Machine-learning estimates, not calculations

Formula  Symmetry  Case  Functional  Remark  Result
bixbyite Sc2O3  -  complex of Mn replacing a Sc atom and a Fe interstitial  ML-estimated HSE06  shallow levels aren't counted  location of ε(+1/0) above the valence band edge 2.85 eV
alpha-quartz SiO2  -  substitutional Al on the Si sublattice paired with a N_i interstitial  surrogate HSE06  -  reaction energy gain for Al_Si(-1) + N_i(+1) → Al_Si–N_i(0) 1.78 eV
BeO  P63mc  carbon hopping via vacancies, wurtzite, on O's site, paired with a vacancy of O, charge 0  ML-predicted r2SCAN  -  migration barrier 3.11 eV
α-Al2O3  R-3c  Ge_Al-S_O complex  ML-HSE06  shallow levels aren't counted  thermodynamic +1/-1 level above the valence band 5.55 eV
β-Ga2O3  -  Cu_Ga-Ge_Ga pair  estimated HSE06  shallow levels aren't counted  +1/0 transition level relative to the CBM (downward) 2.81 eV
β-Si3N4  P63/m  K_Si substitutional defect immediately neighbouring a single Zr atom replacing Si  ML-HSE06  -  neutral-state association energy 0.69 eV
monoclinic ZrO2  -  Y at a site normally held by Zr and the K-on-Zr substitution on neighbouring sites  surrogate HSE06  -  stabilization energy of the pair in K_Zr(-3) + Y_Zr(-1) → K_Zr–Y_Zr(-4) -0.43 eV
wurtzite GaN  P63mc  silver in place of one gallium atom next to an aluminum atom occupying a gallium site  ML-estimated HSE06  shallow levels aren't counted  thermodynamic 0/-1 level above the valence band 0.9 eV
zinc-blende InP  -  single Ga atom replacing P and W at a site normally held by In on neighbouring sites  ML-HSE06  shallow levels aren't counted  transition level above valence band (0/-1) 1.24 eV
bixbyite In2O3  -  Ni atom at an interstitial site beside an extra, interstitial Na atom  surrogate HSE06  shallow levels aren't counted  position of the +2/+1 level above the VBM 2.03 eV
4H-SiC  P63mc  complex of gallium replacing a silicon atom and a Si_i interstitial  ML-HSE06  -  binding energy of the neutral pair 2.88 eV
C  Fd-3m  interstitial Ag diffusion, diamond-cubic, charge +1  ML-estimated r2SCAN  -  activation energy for migration 2.48 eV
monoclinic HfO2  -  As on Hf's site next to Be on Hf's site  ML-predicted HSE06  -  E_B (neutral) 2.92 eV
HfZrO4  Pc  1NN complex of substitutional Y on the Hf site with K substituting for Hf, an ordered alloy  ML-predicted HSE06  -  binding energy of the pair in charge state -2 -0.05 eV
zinc-blende CdTe  F-43m  Co_i-Mn_i pair  estimated HSE06  -  association energy for Co_i(+1) + Mn_i(0) → Co_i–Mn_i(+1) 0.24 eV
hexagonal La2O3  -  nearest-neighbour pair of Al on the La sublattice and B occupying one La site  ML-predicted HSE06  shallow levels aren't counted  ε(+1/0) referenced to the valence band edge 0.86 eV
rutile SnO2  P42/mnm  substitutional copper on the tin sublattice paired with tantalum on the tin site  surrogate HSE06  -  energy gain upon Cu_Sn(-3) + Ta_Sn(+1) → Cu_Sn–Ta_Sn(-2) 1.83 eV
MgO  Fm-3m  1NN complex of an extra Ni atom between lattice sites with F occupying one O site  surrogate HSE06  -  binding energy with the Fermi level at the valence band's top -1.41 eV
crystalline InGaZnO4, with Ga and Zn ordered in rows  -  Zr at a site normally held by Ga immediately neighbouring the Ga vacancy  estimated HSE06  -  pair binding energy at total charge -2 1.59 eV
cubic ZnSe  -  vacancy on the Se sublattice as a nearest neighbour of the Cr_i defect  ML-predicted HSE06  shallow levels aren't counted  0/-1 thermodynamic level (from VBM) 2.06 eV
ZnO  -  Fe_int in charge state +1, wurtzite  surrogate r2SCAN  -  kinetic barrier to long-range diffusion 0.49 eV
alpha-CaF2  -  silicon at a calcium site next to a Co_i interstitial  ML-estimated HSE06  shallow levels aren't counted  E(-2/-3) − E_VBM 8.83 eV
ZB GaAs  -  nearest-neighbor pair of Sr replacing a Ga atom and N replacing an As atom  surrogate HSE06  -  binding energy (Fermi level at the conduction band's bottom) 0.94 eV
ZrN  Fm-3m  Ag hopping via vacancies, rock-salt, on Zr's site, paired with a vacancy of Zr  estimated r2SCAN  -  migration barrier 3.4 eV
ZnS  F-43m  arsenic hopping via vacancies, zinc-blende, on Zn's site, paired with a vacancy of Zn, charge -2  estimated HSE06  -  diffusion barrier 1.85 eV
zinc-blende ZnTe  -  complex of an extra Cu atom between lattice sites and the Te monovacancy at nearest-neighbour separation  surrogate HSE06  -  energy released by the reaction v_Te(+2) + Cu_i(+1) → v_Te–Cu_i(+3) -0.34 eV
bulk hexagonal BN  -  As_N-C_B complex  ML-HSE06  shallow levels aren't counted  charge transition level (+1/0) below the conduction band minimum 2.32 eV
quartz-type GeO2  -  As_Ge-Y_Ge complex  ML-estimated HSE06  -  pair binding energy for a Fermi level at mid-gap 1.2 eV
antiferrodistortive SrTiO3  -  first-neighbour pair formed by interstitial Mn and Sc occupying one Ti site  ML-HSE06  -  charge-conserving binding energy for Sc_Ti(-1) + Mn_i(+2) → Sc_Ti–Mn_i(+1) 0.13 eV
BAs  F-43m  vanadium migration by the interstitial mechanism, zinc-blende, charge +2  ML-HSE06 hybrid DFT  -  migration barrier 2.85 eV
germanium  -  In on Ge's site next to Te on Ge's site  ML-HSE06  -  binding energy (positive if they attract) (In_Ge(-1) + Te_Ge(+2) → In_Ge–Te_Ge(+1)) 0.89 eV
zinc-blende SiGe  F-43m  tin replacing a germanium atom beside gallium substituting for germanium, an ordered alloy  ML-estimated HSE06  -  energy lowering upon pairing, Ga_Ge(-1) + Sn_Ge(0) → Ga_Ge–Sn_Ge(-1) 0 eV